Estimates for ideal, clean interfaces

## PtGe (011) (Pnma) on an Ir3Si4 (100) (Pnma) substrate
ML-r2SCAN+rVV10 results
work of separation: 3.1 J/m²

## Sn(100) on GeO2(110) (rutile structure)
ML-r2SCAN+rVV10 results
remark: this method failed a lab check: a work of adhesion's change between two substrates
work of separation: 0.74 J/m²

## Pd3Te2 (010) (Cmcm) on a MnIr (112) (P4/mmm) substrate
ML-r2SCAN+rVV10 results
work of separation: 3 J/m²

## P-62m Pd2Ge(10-10) on Fmmm Cs2P3(001)
ML-r2SCAN+rVV10 results
remark: this method failed a lab check: work of separation
work of separation: 0.56 J/m²

## LaMg3 (110) (Fm-3m) on a HfMo2 (100) (Fd-3m) substrate
ML-r2SCAN+rVV10 results
work of separation: 2.85 J/m²

## MgPSe3 (0001) (R-3) on a PtS2 (0001) (P-3m1) substrate
ML-r2SCAN+rVV10 results
work of separation: 0.3 J/m²

## WC (10-10) (P-6m2) on a Sr (10-11) (P63/mmc) substrate
ML-r2SCAN+rVV10 results
work of separation: 2.47 J/m²

## Y5Si3 (0001) (P63/mcm) on a TiB2 (10-11) (P6/mmm) substrate
ML-r2SCAN+rVV10 results
work of separation: 2.95 J/m²

## LiGa (100) (Fd-3m) on a Cu15Si4 (100) (I-43d) substrate
ML-r2SCAN+rVV10 results
work of separation: 2.26 J/m²

## Pm-3m NbRh3(111) on P63/mmc Dy(10-10)
ML-r2SCAN+rVV10 results
work of separation: 3.63 J/m²

## Fm-3m ZrN(100) on F-43m ZrCoBi(100)
ML-r2SCAN+rVV10 results
remark: this method failed a lab check: work of separation
work of separation: 2.46 J/m²

## Bi2Ru2O7 (110) (Fd-3m) on a TaN (100) (Fm-3m) substrate
ML-r2SCAN+rVV10 results
work of separation: 3.42 J/m²

## Ca (111) (Fm-3m) on an AlAs (100) (F-43m) substrate
ML-r2SCAN+rVV10 results
remark: this method failed a lab check: work of separation
work of separation: 1.88 J/m²

## I4/mcm BaTe2(112) on I4/mmm Ca4Bi2O(001)
ML-r2SCAN+rVV10 results
work of separation: 0.49 J/m²

## Cu (111) on Ta2C (01−11)
ML-r2SCAN+rVV10 results
remark: this method has passed no lab check, and failed one on pairs that react
work of separation: 3.34 J/m²

## Er (10-10) (P63/mmc) on a HfTe2 (0001) (P-3m1) substrate
ML-r2SCAN+rVV10 results
work of separation: 1.72 J/m²

## Ta2N (10-10) (P-31m) on an AlGaN2 (100) (Pmc21) [wurtzite (11-20)] substrate
ML-r2SCAN+rVV10 results
remark: this method failed a lab check: work of separation
work of separation: 3.74 J/m²

## CaAg (001) (Cmcm) on a HfRu (110) (Pm-3m) substrate
ML-r2SCAN+rVV10 results
work of separation: 2.31 J/m²

## I4/mmm NbGa3(001) on I41/a SrZnF4(101)
ML-r2SCAN+rVV10 results
remark: this method failed a lab check: work of separation
work of separation: 1.11 J/m²

## AgInSe2 (110) (I-42d) on a Xe (100) (Fm-3m) substrate
ML-r2SCAN+rVV10 results
work of separation: 0.17 J/m²

## P42/mnm MnF2(110) on Fm-3m CaF2(110)
ML-r2SCAN+rVV10 results
work of separation: 0.69 J/m²

## Fm-3m Co(111) on Pm-3m FeRh(110)
ML-r2SCAN+rVV10 results
work of separation: 4.78 J/m²

## LaGa2 (10-11) (P6/mmm) on an YGe3 (010) (Cmcm) substrate
ML-r2SCAN+rVV10 results
work of separation: 2 J/m²

## CaTi2O4 (001) (Cmcm) on an OsSi (100) (P213) substrate
ML-r2SCAN+rVV10 results
remark: this method failed a lab check: work of separation
work of separation: 2.39 J/m²